Machine-learning estimates for possibly hypothetical materials (not calculations)

When Ag₁₈Nd₂K₂Te₇C₆ [C2/m] is calculated with ML-r2SCAN with spin–orbit coupling, the valence-band spin-splitting energy is 0.00 meV.

When C₁₈H₂₂F₈O₂S₂ [P1̄] is calculated with ML-r2SCAN with spin–orbit coupling, the valence-band spin-splitting energy is 0.00 meV.

We ran ML-r2SCAN with spin–orbit coupling on Ba₃K₂GeAs₄ [Cc] and found that its valence-band spin-splitting energy is 2.37 meV.

We ran ML-r2SCAN with spin–orbit coupling on Tl2CdCl8 [C2/m] and found that its valence-band spin-splitting energy is 0.00 meV.

We ran ML-r2SCAN with spin–orbit coupling on Sc₂BaS₄ [Cmcm] and found that its valence-band spin-splitting energy is 0.00 meV.

We ran ML-r2SCAN with spin–orbit coupling on IrNa₄SbO₆ [C2] and found that its valence-band spin-splitting energy is 39.21 meV.

When AgCdLiSeCl₂ [P1] is calculated with ML-r2SCAN with spin–orbit coupling, the valence-band spin-splitting energy is 10.34 meV.

When CuMgLi₃N₂ [Imma] is calculated with ML-r2SCAN with spin–orbit coupling, the valence-band spin-splitting energy is 0.00 meV.

When ScTlO₂ [Ima2] is calculated with ML-r2SCAN with spin–orbit coupling, the valence-band spin-splitting energy is 6.49 meV.

We ran ML-r2SCAN with spin–orbit coupling on K6Cd6AuS6O4 [P3221] and found that its valence-band spin-splitting energy is 1.40 meV.

When C₈H₂₀NiO₈ [P1̄] is calculated with ML-r2SCAN with spin–orbit coupling, the valence-band spin-splitting energy is 0.00 meV.

We ran ML-r2SCAN with spin–orbit coupling on GaBiBa₂O₅ [Imma] and found that its valence-band spin-splitting energy is 0.00 meV.

When Ba₂S₅ [P2₁2₁2₁] is calculated with ML-r2SCAN with spin–orbit coupling, the valence-band spin-splitting energy is 3.02 meV.

When In₂O₅Te [P2₁/c] is calculated with ML-r2SCAN with spin–orbit coupling, the valence-band spin-splitting energy is 0.00 meV.

We ran ML-r2SCAN with spin–orbit coupling on CdAu2F8 [I-4] and found that its valence-band spin-splitting energy is 21.41 meV.

When SnKCsSe₂S [C2/m] is calculated with ML-r2SCAN with spin–orbit coupling, the valence-band spin-splitting energy is 0.00 meV.

When CdBeLi₄Cl₈ [P1] is calculated with ML-r2SCAN with spin–orbit coupling, the valence-band spin-splitting energy is 2.22 meV.

When Ra2OsN4 [P21/m] is calculated with ML-r2SCAN with spin–orbit coupling, the valence-band spin-splitting energy is 0.00 meV.

When GdTlCs₂H₆ [Fm3̄m] is calculated with ML-r2SCAN with spin–orbit coupling, the valence-band spin-splitting energy is 0.00 meV.

When Sb₂O₂BrF [P1̄] is calculated with ML-r2SCAN with spin–orbit coupling, the valence-band spin-splitting energy is 0.00 meV.

When CaZrCrO6 [P312] is calculated with ML-r2SCAN with spin–orbit coupling, the valence-band spin-splitting energy is 1.27 meV.

We ran ML-r2SCAN with spin–orbit coupling on Zn₂Ra₂As₂O [P6₃/mmc] and found that its valence-band spin-splitting energy is 0.00 meV.

We ran ML-r2SCAN with spin–orbit coupling on Al₁₀Sn₃SiO₂₀ [C2/m] and found that its valence-band spin-splitting energy is 0.00 meV.

We ran ML-r2SCAN with spin–orbit coupling on ZnSbO₂Cl [P2₁/m] and found that its valence-band spin-splitting energy is 0.00 meV.

When GeC₂N₄ [Pn3̄m] is calculated with ML-r2SCAN with spin–orbit coupling, the valence-band spin-splitting energy is 0.00 meV.

When Al₄HfSr₂SiO₁₂ [P2₁2₁2] is calculated with ML-r2SCAN with spin–orbit coupling, the valence-band spin-splitting energy is 0.40 meV.

When AlZrLi₂Sr₃P₃O₁₅ [Pm] is calculated with ML-r2SCAN with spin–orbit coupling, the valence-band spin-splitting energy is 0.02 meV.

We ran ML-r2SCAN with spin–orbit coupling on CaMgVO4F [C2/c] and found that its valence-band spin-splitting energy is 0.00 meV.

We ran ML-r2SCAN with spin–orbit coupling on KLiMnSe2 [C2/m] and found that its valence-band spin-splitting energy is 0.00 meV.

When SnVAsSO₅ [Pmn2₁] is calculated with ML-r2SCAN with spin–orbit coupling, the valence-band spin-splitting energy is 0.15 meV.

When NiB₃₆N₃₆ [P3m1] is calculated with ML-r2SCAN with spin–orbit coupling, the valence-band spin-splitting energy is 0.01 meV.

When Rb2Cd2Re4Ag2RuCl18 [R3] is calculated with ML-r2SCAN with spin–orbit coupling, the valence-band spin-splitting energy is 12.38 meV.